Predictions of a model fitted to DFT for real and hypothetical materials.

Within ML-r2SCAN+rVV10, a Ta2N (11-2-1)/trigonal SiO2 (01-11) stack, fit 3 (remark: this method failed a lab check) is found to have a work of separation W_sep of 2.37 J/m². a Ho (10-11)/Au (111) stack was studied in ML-r2SCAN+rVV10 (remark: this method failed a lab check), where its work of separation W_sep equals 3.75 J/m². Within ML-r2SCAN+rVV10, C2/c Nb2O5(100) on P21 Te2O5(10-1) (remark: this method failed a lab check) is found to have a work of separation W_sep of 1.30 J/m². Within ML-r2SCAN+rVV10, Fm-3m SrCl2(110) on P4/nmm LaOF(001) (remark: this method failed a lab check) is found to have a work of separation W_sep of 0.82 J/m². Within ML-r2SCAN+rVV10, a MnTe (10-10)/Er (10-10) stack, fit 3 (remark: this method failed a lab check) is found to have a work of separation W_sep of 2.04 J/m². Within ML-r2SCAN+rVV10, a ScAs (100)/CdSiAs2 (110) stack (remark: this method failed a lab check) is found to have a work of separation W_sep of 0.72 J/m². an Al (111)/Nb (110) stack was studied in ML-r2SCAN+rVV10 (remark: this method failed a lab check), where its work of separation W_sep equals 3.65 J/m². Within ML-r2SCAN+rVV10, P6/mmm TaB2(10-12) on F-43m GaSb(110) (remark: this method failed a lab check) is found to have a work of separation W_sep of 2.15 J/m². Within ML-r2SCAN+rVV10, a CuInS2 (101)/SrSiO3 (11-1) stack (remark: this method failed a lab check) is found to have a work of separation W_sep of 0.76 J/m². Within ML-r2SCAN+rVV10, F-43m GaSb(110) on P42/nmc HfO2(100), fit 3 (remark: this method failed a lab check) is found to have a work of separation W_sep of 0.64 J/m². a Ta3B2 (100)/rock-salt NbN (100) stack was studied in ML-r2SCAN+rVV10 (remark: this method failed a lab check), where its work of separation W_sep equals 3.76 J/m². a Bi2O3 (10-1)/TiO2 (112) [I41/amd] stack, fit 2 was studied in ML-r2SCAN+rVV10 (remark: this method failed a lab check), where its work of separation W_sep equals 0.63 J/m². Within ML-r2SCAN+rVV10, an Au (111)/Bi12GeO20 (110) stack (remark: this method failed a lab check) is found to have a work of separation W_sep of 0.63 J/m². a RbGeI3 (100)/TiO2 (100) [P42/mnm] stack was studied in ML-r2SCAN+rVV10 (remark: this method failed a lab check), where its work of separation W_sep equals 0.36 J/m². Within ML-r2SCAN+rVV10, a ZrW2 (100)/ZnGa2S4 (100) stack (remark: this method failed a lab check) is found to have a work of separation W_sep of 3.09 J/m². a NbIr (101)/Bi2O2Te (112) stack, fit 4 was studied in ML-r2SCAN+rVV10 (remark: this method failed a lab check), where its work of separation W_sep equals 2.32 J/m².